Learned estimates of DFT results for real and hypothetical materials

ML-r²SCAN with HSE06 band edges run on ZnIn2SiN4 (space group P2_1/c), H in an interstitial position, growth conditions giving the lowest defect formation energy (remark: further charges may be stable) finished: formation energy with the Fermi level at midgap = 0.4 eV
ML-DFT (r2SCAN) run on YNb8Fe4Si7(021) slab (space group C2/c) finished: surface energy = 2.4 J/m2
ML-r²SCAN+U run on CaCdZrTiO6 (space group P42) (remark: without LO-TO splitting) finished: maximum zone-center phonon frequency (no LO-TO splitting) = 801 1/cm
ML-r²SCAN with HSE06 band edges run on ordered Mg0.5Zn0.5O (space group Pmc2_1), Zr in an interstitial position, growth conditions giving the lowest defect formation energy (remark: further charges may be stable) finished: formation energy with the Fermi level at midgap = 2.6 eV
ML-r²SCAN+rVV10 run on hexagonal Pd2Si(10-10)/tetragonal SnO2(110) interface (remark: this method failed a lab check) finished: interface separation energy = 1.8 J/m2
ML-DFT (r2SCAN) run on CuAg3Te3Pt4 (space group Pnma) finished: modulus of rigidity = 26 GPa
ML-hybrid DFT (HSE06) run on NaLi3(NO3)4(10-14) slab (space group R32), from the bulk band edges finished: ionization potential (IP) = 8.1 eV
ML-HSE06 + spin-orbit coupling run on interface of In0.875Ga0.125P with In0.25Al0.25Ga0.5As0.6875Sb0.3125 grown on InP(001) (remark: this method failed a lab check) finished: ΔE_v (In0.875Ga0.125P relative to In0.25Al0.25Ga0.5As0.6875Sb0.3125) = -0.6 eV